ML estimates for materials that may not exist (not simulated directly).

When the (118) surface plane of CaIrO3 (calcium iridate) in I-4m2, no. 119 is calculated with ML-r2SCAN, the NH3 adsorption energy (r2SCAN) is -1.8 eV.
We ran an ML model of the study of adsorption in HSE06+D4 (starting from r2SCAN's structures) on CoRhAs2 (110) in Pmc21, no. 26 and found that its adsorption energy E_ads of CO calculated using HSE06 with the D4 dispersion correction is -1.5 eV.
We ran ML-RPBE on SrBeTe2 (112) in P-4m2, no. 115 and found that its OOH adsorption energy (RPBE) is 3.2 eV.
When SrCo4Si2 (001) in P4/nmm, no. 129 is calculated with ML-RPBE, the RPBE-calculated carbon adsorption energy ΔE_C* is 3.2 eV.
We ran ML-r2SCAN on the (01-12) surface of Sc3Hf5N8 in R-3m and found that its CO adsorption energy (r2SCAN) is -1.2 eV.
When the (001) surface of Al6Zn8Ga21P2F in I4/mmm is calculated with ML-RPBE, the CO adsorption energy (RPBE) is -0.2 eV.
We ran an ML model of the study of adsorption in HSE06+D4 (starting from r2SCAN's structures) on Zn5Mg7 (20-1) in C2/m, no. 12 and found that its sulfur adsorption energy E_ads at the HSE06-D4 level is -1.9 eV.
We ran ML-RPBE on Sm5Zn4In (110) in P4/mmm, no. 123 and found that its RPBE-calculated oxygen adsorption energy ΔE_O* is -2.0 eV.
We ran an ML model of the study of adsorption in HSE06 (starting from r2SCAN's structures) on FeCu2Ge2AsS7 (001) in P-1, no. 2 and found that its HSE06 ΔE_ads(F) is 1.1 eV.
We ran an ML model of the study of adsorption in HSE06 (starting from r2SCAN's structures) on SrZnAl (001) in C2/m, no. 12 and found that its HSE06 ΔE_ads(H) is -0.4 eV.
When Pt2RhSi2 (10-12) in P63/mmc, no. 194 is calculated with ML-r2SCAN, the DFT-r2SCAN adsorption energy of atomic oxygen is -0.4 eV.
We ran an ML model of the study of adsorption in HSE06 (starting from r2SCAN's structures) on the (001) surface of Cr6Co2Pt8C5 in I4/mmm and found that its E_ads of H2O (HSE06) is -0.3 eV.
We ran ML-RPBE on Fe6CoGe (0001) in R-3m, no. 166 and found that its RPBE-calculated hydrogen adsorption energy ΔE_H* is -0.4 eV.
We ran ML-RPBE on YSb3O9 (100) in Cmcm, no. 63 and found that its RPBE-calculated hydrogen adsorption energy ΔE_H* is -1.4 eV.
When CaLa4Ru (011) in P21/m, no. 11 is calculated with ML-r2SCAN, the DFT-r2SCAN adsorption energy of atomic oxygen is -3.4 eV.
When the (11-21) surface of TmCuPd in P-62m is calculated with ML-r2SCAN, the DFT-r2SCAN adsorption energy of atomic hydrogen is -0.7 eV.
When the (001) surface of Hf2Si in Fddd is calculated with ML-RPBE, the RPBE-calculated oxygen adsorption energy ΔE_O* is -2.9 eV.
We ran an ML model of the study of adsorption in HSE06+D4 (starting from r2SCAN's structures) on the (0001) surface of NiTe in P63/mmc and found that its hydrogen adsorption energy E_ads at the HSE06-D4 level is 0.0 eV.
We ran an ML model of the study of adsorption in HSE06 (starting from r2SCAN's structures) on CsCa3SiAs (100) in P-421m, no. 113 and found that its HSE06 ΔE_ads(H) is -0.4 eV.
We ran ML-RPBE on Ni4Au3Al (114) in I4/mmm, no. 139 and found that its RPBE-calculated chlorine adsorption energy ΔE_Cl* is -1.0 eV.
When MnPaSi2O8 (001) in I-4m2, no. 119 is calculated with an ML model of the study of adsorption in HSE06 (starting from r2SCAN's structures), the HSE06 ΔE_ads(F) is 1.3 eV.
We ran ML-RPBE on SmNiTa3 (131) in Cmmm, no. 65 and found that its RPBE-calculated nitrogen adsorption energy ΔE_N* is -2.5 eV.
When CoCuSb2 (01-14) in P-3m1, no. 164 is calculated with an ML model of the study of adsorption in HSE06 (starting from r2SCAN's structures), the HSE06 ΔE_ads(H) is -0.2 eV.
When In34GaNp33O (001) in P1, no. 1 is calculated with ML-RPBE, the OH adsorption energy (RPBE) is -1.1 eV.
When Be8Cu3Pd4Rh2Au3 (001) in Amm2, no. 38 is calculated with an ML model of the study of adsorption in HSE06+D4 (starting from r2SCAN's structures), the hydrogen adsorption energy E_ads at the HSE06-D4 level is -0.4 eV.
We ran ML-RPBE on Sb3S4 (20-1) in C2/m, no. 12 and found that its RPBE-calculated nitrogen adsorption energy ΔE_N* is 1.5 eV.
We ran ML-RPBE on NbZn2Si (111) in P4/mmm, no. 123 and found that its CO adsorption energy (RPBE) is -1.3 eV.
We ran an ML model of the study of adsorption in HSE06+D4 (starting from r2SCAN's structures) on the (100) surface of YIr4Be4 in P42/n and found that its hydrogen adsorption energy E_ads at the HSE06-D4 level is -0.9 eV.
When Cu4Zn3Al (112) in Immm, no. 71 is calculated with ML-RPBE, the RPBE-calculated sulfur adsorption energy ΔE_S* is -1.0 eV.
When the (001) surface of Ti5Al11 in I-4m2 is calculated with ML-r2SCAN, the CH3 adsorption energy (r2SCAN) is 0.3 eV.
We ran ML-r2SCAN on TaV2CN (130) in Fmm2, no. 42 and found that its DFT-r2SCAN adsorption energy of atomic oxygen is -2.3 eV.
We ran ML-r2SCAN on the (100) surface plane of CdPo (cadmium polonide) in F-43m, no. 216 and found that its DFT-r2SCAN adsorption energy of atomic sulfur is 0.6 eV.